# Learned estimates of DFT results for possibly hypothetical materials

| formula | method | remark | ΔE_v (film relative to the substrate) [eV] |
|---|---|---|---|
| Fm-3m CrN(100) on Fm-3m PrN(100) | ML-r²SCAN+rVV10 with HSE06 band edges | 4f levels left out | -0.22 |
| film of tetragonal AuBr(001) on tetragonal AgInSe2(101) | ML-r²SCAN+rVV10 with HSE06 band edges | - | 0.00 |